Note: every value here is a machine-learned estimate of the named method's result; none was calculated or measured. Some random noise has been added.

In the case of Na(110) on N-ended TaN(11-21) (ε-TaN type) with an amount of O equivalent to 1.50 ML between them (remark: not checked against measurements), the relaxed separation energy per unit area from estimated DFT-r2SCAN is 1.6 J m-2.
We consider FeB-structured HfSi(210) coated with Sn(100), with N at 8.5 atoms per nm² at the boundary (remark: this method has passed no lab check, and failed one on pairs that react), for which the estimated r2SCAN+rVV10 work of separation after relaxation is about 0.9 J m-2.
The estimated r2SCAN+rVV10 result for the relaxed work of separation (cost per unit area of detaching the film, with the impurity on the more favourable face) of the Cr(110)/sinoite-structured Si2N2O(010) interface after the addition of 3/4 ML of C (remark: this method failed its lab check) is 1.4 J m-2.
Result for an interface holding 11.6 F atoms per square nanometre between Ta(110) and rhombohedral trifluoride-structured AlF3(11-20) (remark: not checked against measurements), estimated DFT-r2SCAN level, relaxed separation work: about 0.33 J m-2.
For an overlayer of TiN(001) on CrB-structured NbB(010) with O at a coverage of 1/4 ML at the buried interface (remark: not checked against measurements), the interfacial work of separation (both surfaces relaxed, impurity retained by the one that binds it more strongly) expected from estimated DFT-r2SCAN is 1.0 J m-2.
As for a film of Mo(110) on CrB-structured NbB(010) with F impurities at 9.6e14 cm⁻² at the interface (remark: not checked against measurements), the relaxed adhesion energy (work per area to split the interface, minimized over which surface keeps the impurity) with estimated DFT-r2SCAN comes out at 0.9 J m-2.
According to estimated r2SCAN+rVV10, the interfacial work of separation for the Cu(001)-on-aluminium diboride-structured MgB2(10-11) interface carrying B at a dose of 8.7e14 cm^-2 (remark: this method has passed no lab check, and failed one on pairs that react) equals 3.0 J m-2.
For the relaxed separation work (lower of the values for leaving the impurity on the film or on the substrate) of Rh(111) deposited over 5.1 S atoms per square nanometre on zircon-structured ZrSiO4(100) (remark: not checked against measurements), estimated DFT-r2SCAN yields 0.04 J m-2.
The estimated DFT-r2SCAN relaxed interfacial work of separation for an overlayer of Ga(010) on rhombohedral trifluoride-structured AlF3(10-10) with C at a dose of 5.8e14 cm^-2 at the buried interface (remark: not checked against measurements) is 0.1 J m-2.
In the case of an overlayer of Pb(111) on Ta-ended 211 MAX-structured Ta2AlC(0001) with P at a dose of 8.2e14 cm^-2 at the buried interface (remark: not checked against measurements), the relaxed separation energy per unit area from estimated DFT-r2SCAN is 0.5 J m-2.
